# A fitted model's guesses for materials that may not exist (not first-principles results)

When LaTa2NbN6 in I4/mmm is calculated with ML-r2SCAN, the shear modulus is 113 GPa.